Source of all values: a machine-learned model estimating the named method's output, not calculations or measurements. Some random noise has been added.

The incremental binding energy (separate cluster and interstitial minus the combined complex, all neutral) that ML-predicted HSE06 assigns to the defect in Si made by adding an extra W atom between lattice sites to a single B3V defect is about 4.26 eV.
When the nearest-neighbour pair of the Zr_i defect and an extra Mo atom between lattice sites in ZnS (F-43m) is treated with ML-predicted HSE06, the neutral binding energy (referenced to the two isolated neutral defects, positive if pairing is favoured) is about 2.4 eV.
As for the Au(001)/HfO2(-111) (baddeleyite structure) boundary decorated with C at 6.9 atoms per nm² (remark: this method failed a lab check: a work of adhesion's change between two substrates), the relaxed interfacial work of separation with ML-predicted r2SCAN+rVV10 comes out at 0.6 J/m2.
Question: For Zn substituting for Ge and Li at a site normally held by Ge in adjacent positions in the quartz-type GeO2 lattice, what is the pairing energy (isolated neutral defects minus neutral pair, positive if bound) in ML-predicted HSE06? Answer: 4.08 eV.
The ML-predicted r2SCAN result for the segregation energy per dopant atom of interstitial Na in the interfacial region of Pd/Si(111) (remark: an idealized interface) is -1.5 eV.
Estimated pair binding energy (energy of the isolated neutral defects minus that of the neutral pair) for a pair of adjacent defects in SiGe comprising the Ge monovacancy and one vanadium atom in place of a host Si atom (ML-predicted HSE06): 2.09 eV.
